ML-r2SCAN gives Ru alloyed with Br (T = 650 K) a free energy of segregation to grain boundaries of -1.57 eV.
ML-r2SCAN predicts that Al alloyed with Ca (T = 500 K) has a free energy of segregation to grain boundaries of -1.11 eV.
ML-r2SCAN gives K in Ag at 850 K a free energy of segregation to grain boundaries of -0.78 eV.
ML-r2SCAN predicts that Mo alloyed with C (T = 550 K) has a free energy of segregation to grain boundaries of -2.27 eV.
ML-r2SCAN predicts that W alloyed with H (T = 900 K) has a free energy of segregation to grain boundaries of -1.36 eV.
ML-r2SCAN predicts that Rh alloyed with Te (T = 550 K) has a free energy of segregation to grain boundaries of -0.93 eV.
ML-r2SCAN gives W alloyed with Sc (T = 800 K) a free energy of segregation to grain boundaries of -0.70 eV.
ML-r2SCAN predicts that Ti alloyed with In (T = 650 K) has a free energy of segregation to grain boundaries of -0.23 eV.
ML-r2SCAN gives Cl in Al at 850 K a free energy of segregation to grain boundaries of -1.39 eV.
ML-r2SCAN predicts that O in Ru at 800 K has a free energy of segregation to grain boundaries of -1.42 eV.
ML-r2SCAN gives Al alloyed with B (T = 650 K) a free energy of segregation to grain boundaries of -0.80 eV.
ML-r2SCAN predicts that Ta alloyed with V (T = 450 K) has a free energy of segregation to grain boundaries of -0.35 eV.